Predictions of a model fitted to DFT for real and hypothetical materials

Ca₃Zn₁₅Ge₂F₄₀ (P1) / ML-r²SCAN / atomization energy per atom 3.95 eV per atom